Machine-learning estimates, not calculations

hexagonal YCu₅ (0001)/tetragonal KN₃ (001) interface by ML-estimated r2SCAN+rVV10 (remark: this method failed a lab check: work of separation) => ideal work of separation 0.59 J m-2
P-3m1 BaMg2As2(0001) on Pm-3m TlCl(100) by ML-estimated r2SCAN+rVV10 => ideal work of separation 0.41 J m-2
hexagonal Pr (0001)/tetragonal Nb₅Te₄ (110) interface by ML-estimated r2SCAN+rVV10 => ideal work of separation 1.61 J m-2
I4/mcm Mo5Si3(101) on Pnma GdScO3(110) by ML-estimated r2SCAN+rVV10 (remark: this method failed a lab check: work of separation) => ideal work of separation 1.97 J m-2